MnNd2CaS5 [I4/mcm, no. 140] by ML-r2SCAN (remark: 4f levels left out) => estimated gap slope with log volume 2.53 eV